# Output of a DFT surrogate for known or invented materials

compound; theory; remark; electron barrier [eV]
a-B0.9Be0.1O1.45/WS2 monolayer interface; ML-r2SCAN with hybrid band edges; "a learned potential made the glass; this method failed a lab check"; 3.30
amorphous Zn0.6La0.4O0.73N0.31 on 4H-SiC; ML-r2SCAN with hybrid band edges; "a learned potential made the glass; this method failed a lab check"; -0.93
amorphous Hf0.7Lu0.3O1.85 on monolayer MoTe2; ML-r2SCAN with hybrid band edges; "a learned potential made the glass; this method failed a lab check"; 2.09
a-SmO0.91N0.39/4H-SiC interface; ML-r2SCAN with hybrid band edges; "a learned potential made the glass; this method failed a lab check; 4f levels left out"; -0.54
amorphous Si0.6Hf0.4O1.71N0.19 on monolayer MoS2; ML-r2SCAN with hybrid band edges; "a learned potential made the glass; this method failed a lab check"; 2.49
amorphous Ba0.7Al0.3O1.15 on 4H-SiC; ML-r2SCAN with hybrid band edges; "a learned potential made the glass; this method failed a lab check"; 0.30
a-Er2Mg2O5/4H-SiC interface; ML-r2SCAN with hybrid band edges; "a learned potential made the glass; this method failed a lab check; 4f levels left out"; -0.06
amorphous Nd2O3 on AlGaAs2; ML-r2SCAN with hybrid band edges; "a learned potential made the glass; this method failed a lab check; 4f levels left out"; 1.02
a-Y0.6Al0.4O1.09N0.27/GaN interface; ML-r2SCAN with hybrid band edges; "a learned potential made the glass; this method failed a lab check"; 1.45
a-Y2O3/InAs interface; ML-r2SCAN with hybrid band edges; "a learned potential made the glass; this method failed a lab check"; 3.05
a-P0.6Si0.4O2.3/GaN interface; ML-r2SCAN with hybrid band edges; "a learned potential made the glass; this method failed a lab check"; 4.55
amorphous Ta0.8Zn0.2O2.2 on Si; ML-r2SCAN with hybrid band edges; "a learned potential made the glass; this method failed a lab check"; 0.74